{"formula": "Mg12Cd3TeSe17", "sg": "P4/m", "xc": "ML-hybrid DFT (HSE06)", "clamped-ion dielectric permittivity ε(∞)": 6.59}
{"formula": "Cs2NaAcInF9", "sg": "Fm-3m, #225", "xc": "ML-DFT (r2SCAN)", "clamped-ion dielectric permittivity ε(∞)": 2.16}
{"formula": "LiRhS2", "sg": "P3m1, #156", "xc": "ML-DFT (r2SCAN)", "electronic contribution to the dielectric constant from r2SCAN": 10.2}
{"formula": "K5Nb2I3O13", "sg": "R-3m, #166", "xc": "ML-r2SCANh", "clamped-ion dielectric permittivity ε(∞)": 3.60}
{"formula": "Rb3TcN3", "sg": "P21/c, #14", "xc": "ML-hybrid DFT (HSE06)", "clamped-ion dielectric permittivity ε(∞)": 3.94}
{"formula": "AgReO4 (silver perrhenate)", "sg": "Cmcm, #63", "xc": "ML-r2SCANh", "clamped-ion dielectric permittivity ε(∞)": 3.40}
{"formula": "FeGe2TaO8", "sg": "P42/mmc, #131", "xc": "ML-PBEsol+U, on the structure from r2SCAN+U", "clamped-ion dielectric permittivity ε(∞)": 5.76}
{"formula": "K2RbTlGa2Te4S2", "sg": "P1", "xc": "ML-r2SCAN and r2SCAN+rVV10", "clamped-ion dielectric permittivity ε(∞)": 5.68}
{"formula": "Sr2MnGaO5", "sg": "Ima2, #46", "xc": "ML-r2SCAN+U and HSE06", "clamped-ion dielectric permittivity ε(∞)": 3.92}
{"formula": "Bi3Te2Au3Se4", "sg": "C2/c, #15", "xc": "ML-DFT (r2SCAN)", "electronic contribution to the dielectric constant from r2SCAN": 16.5}
{"formula": "ScGaO3", "sg": "Pc", "xc": "ML-r2SCANh", "clamped-ion dielectric permittivity ε(∞)": 3.98}
{"formula": "BaLi2Sn3Se4S2", "sg": "C2/c, #15", "xc": "ML-DFT (r2SCAN)", "electronic contribution to the dielectric constant from r2SCAN": 7.67}
{"formula": "K2CuFeO4", "sg": "P2/m, #10", "xc": "ML-hybrid DFT (HSE06)", "clamped-ion dielectric permittivity ε(∞)": 5.14}
{"formula": "Ga4N2S3", "sg": "C2/m, #12", "xc": "ML-hybrid DFT (HSE06)", "clamped-ion dielectric permittivity ε(∞)": 5.38}
{"formula": "double perovskite CaFeTi2O6", "xc": "ML-hybrid DFT (HSE06)", "clamped-ion dielectric permittivity ε(∞)": 5.64}
{"formula": "La2MgMoO6", "sg": "P-1, #2", "xc": "ML-hybrid DFT (HSE06)", "clamped-ion dielectric permittivity ε(∞)": 4.62}